Estimated by a model fitted to DFT

ML-estimated DFT (r2SCAN) gives tungsten diffusing interstitially in Al2O3 [R-3c] (corundum, net charge +6) a migration barrier of 4.76 eV. ML-hybrid DFT (HSE06) gives Mn on Ga's site next to S on N's site in wurtzite GaN [P63mc] (remark: shallow levels aren't counted) a charge-state transition level (+1/+2) referenced to the VBM of 0.26 eV. surrogate hybrid DFT (HSE06) predicts that the oxygen–fluorine complex (O_In–F_O) in cubic In2O3 has a complex binding energy ((F_O-O_In)•• from F_O• + O_In•, positive means attraction) of 0.57 eV. surrogate hybrid DFT (HSE06) gives the zirconium–cadmium complex (Zr_Ga–Cd_Ga) in monoclinic Ga2O3 (remark: shallow levels aren't counted) a charge-state transition level (0/+1) under the CBM of 3.62 eV. ML-predicted hybrid DFT (HSE06) predicts that I on O's site next to interstitial Co in alpha-quartz GeO2 [P3121] has a complex binding energy ((I_O-Co_i)••• from I_O• + Co_i••, positive means attraction) of -1.11 eV. ML-predicted hybrid DFT (HSE06) gives the tantalum–lanthanum complex (Ta_Si–La_Hf) in hafnon (HfSiO4) a complex binding energy ((La_Hf-Ta_Si)• from La_Hf× + Ta_Si•, positive means attraction) of 0.1 eV. ML-estimated hybrid DFT (HSE06) gives the sodium–silicon complex (Na_i–Si_O) in rhombohedral perovskite AlLaO3 (remark: shallow levels aren't counted) a charge-state transition level (+5/+7) referenced to the VBM of 1.79 eV. surrogate hybrid DFT (HSE06) gives Ca on Hf's site next to Mg on Hf's site in HfO2 [Pca21] a complex binding energy ((Ca_Hf-Mg_Hf)′′′′ from Ca_Hf′′ + Mg_Hf′′, positive means attraction) of -0.57 eV.